Estimates, from a fitted model

# ML-estimated longitudinal velocity [m/s]; ML-estimated thermal conductivity [W m⁻¹ K⁻¹]; ML-estimated melting point [K]; ML-estimated linear thermal expansion coefficient [ppm/°C]
SbClN6H3 | 3354 1.56 440 27
ZnGaSe3Ag (F-43m) | 3944 0.89 1200 7.3
RuIrFe2 | 5454 37.1 1900 9
Mn3Cr2Sb4S12 | 4147 1.11 1100 13
AgYS2 | 4386 1.17 1500 11
K8Zn13.1Cu4.9Sb28 | 3397 3.20 840 20
Mg1.92Zn0.08Si0.79Sn0.2Sb0.01 | 6694 3.11 1200 14
bromine monochloride | 2253 1.24 220 50
PbCaN2 | 5002 8.4 1400 11
Sn0.05Au0.95 (Fm-3m) | 3102 87 1100 16
DyCsO2 (R-3m) | 4479 2.06 2000 13
Hf2ZnC | 4820 23.2 2100 7.7
Ba4SiTeBr2O7 | 3821 1.01 1600 19
Ba0.92Ni4Sb4.9Sn7.1 | 4254 16.9 1100 14
MgCaSrP2 (Cmc21) | 5771 2.25 1600 13
ErEu3H2O2F7 | 4400 1.98 1300 16